ML-DFT-r2SCAN gives Ba2BeTeSe5 (space group Cmc2_1) a r2SCAN band gap without spin-orbit coupling of 0.7 eV.

ML-DFT-r2SCAN gives RbK2CdCl5 (space group Immm) a r2SCAN band gap without spin-orbit coupling of 4.1 eV.

ML-DFT-r2SCAN predicts that Sr14Pa6Mo2O33 (space group Imma) has a r2SCAN band gap without spin-orbit coupling of 0.9 eV.

ML-DFT-r2SCAN gives Cs2LiYI6 (space group Fm-3m) a r2SCAN band gap without spin-orbit coupling of 3.4 eV.

ML-DFT-r2SCAN gives In10BrClO10 (space group Pmn21) a r2SCAN band gap without spin-orbit coupling of 1.6 eV.

ML-DFT-r2SCAN gives Na3BiHg2O6 (space group C2/m) a r2SCAN band gap without spin-orbit coupling of 0.9 eV.

ML-DFT-r2SCAN gives K6SrBr8 (space group Fm-3m) a r2SCAN band gap without spin-orbit coupling of 5.2 eV.

ML-DFT-r2SCAN gives Ba3Sc2O5F2 (space group I4/mmm) a r2SCAN band gap without spin-orbit coupling of 4.3 eV.

ML-DFT-r2SCAN gives Cs3Rb3SrCl8 (space group R-3m) a r2SCAN band gap without spin-orbit coupling of 5.5 eV.

ML-DFT-r2SCAN gives Rb2La2SnS6 (space group C2/m) a r2SCAN band gap without spin-orbit coupling of 1.9 eV.

ML-DFT-r2SCAN predicts that ordered CuSn0.5Ge0.5Te2 (space group I-42m) has a r2SCAN band gap without spin-orbit coupling of 0.1 eV.

ML-DFT-r2SCAN gives Au7P10Cl (space group C2/m) a r2SCAN band gap without spin-orbit coupling of 0.6 eV.